compound  symmetry  case  method  remark  result
ZnSiP14  Pnma  -  ML-r²SCAN  -  mean electron mass 0.89 m_e
K3Gd(BO3)2  Pnnm  -  ML-r²SCAN  -  mean electron mass 0.60 m_e
BL B2Te2O9  -  -  ML-r2SCAN+rVV10  this method failed a lab check  work of separation 0.428 J/m²
NbAg3  I4/mmm  (1 0 0) face  ML-r²SCAN  -  adsorption energy of CO by r2SCAN -1.96 eV
Cs2Sc2PaSe6  C2/m  -  ML-r2SCAN+rVV10  -  hole mass 38 m_e
Cu with Ga in solid solution (700 K)  -  -  ML-r²SCAN  -  free energy of segregation to grain boundaries -0.22 eV
Ca2HfTiP4  P2/m  -  ML-HSE06  -  predicted band gap 0.00 eV
Ba6Ga17Ge3B2N19  P21/m  at T = 300 K  ML-r²SCAN  -  isotopically pure lattice thermal conductivity 3.7 W/(m K)
CaNi3Se4  Pm-3n  (1 1 1) face  ML-r²SCAN  -  surface energy 0.60 J/m2
LiSbO2  P21/c  (1 0 -2) face  ML-r²SCAN  -  surface energy 0.23 J/m2
ZrO2  P63/mmc  (20-21) face  ML-r²SCAN  -  ionization energy 6.71 eV
B5H9Cl12O9  P21/m  -  ML-r2SCAN+rVV10  -  hole mass 12.1 m_e
SrIn2As2O7  R32  -  ML-r²SCAN  -  static permittivity 8.2
amorphous Ge0.97Zr0.03O1.22N0.52  -  -  ML-r2SCAN with HSE06's shift  a learned potential made the glass; this method failed a lab check  predicted Tauc gap 3.56 eV
Tl (0001)/pseudobrookite-type Ta3N5 (011) interface  -  -  ML-r2SCAN+rVV10  this method failed a lab check  work of separation 0.68 J/m²
amorphous Ta52Si34Y14 oxynitride with 40% N  -  -  an ML model of a learned potential  -  density 6.05 g/cm³
In2TeS  R3m  (02-21) face  ML-r²SCAN  -  surface energy 0.36 J/m2
Sc5Co10Sn3IrPt6  I-43m  (1 1 0) face  ML-r²SCAN  -  work function 4.17 eV
Ti2AgIn3  Pmm2  -  ML-r²SCAN  -  plasma frequency 2.39 eV
Al with Au in solid solution (800 K)  -  -  ML-r²SCAN  -  free energy of segregation to grain boundaries -0.43 eV
BaTb2YAl3Te10  Pmm2  (0 0 1) face, from the bulk band edges  ML-HSE06  4f levels left out  ionization energy 3.81 eV
Sr2Ca4Nb12Al3Cu3  Pmmm  -  ML-r²SCAN  -  plasma frequency 2.86 eV
Hf2RuSn  P4/mmm  -  ML-r²SCAN  -  energy of formation -0.43 eV/atom
PbTiO3/Ba0.5Sr0.5HfO3 on K0.5Ag0.5NbO3(001)  -  -  an ML model of a dielectric-dependent hybrid + SOC  this method failed a lab check  hole barrier from the first layer into the second 1.45 eV